AuSc₅As₄ (gold scandium arsenide) (space group I4/mmm); ML-r2SCAN; bulk modulus B0 93 GPa
Sr2Rh5AlSi2 (space group P4/mbm); ML-r2SCAN; predicted VBM–CBM gap 0.00 eV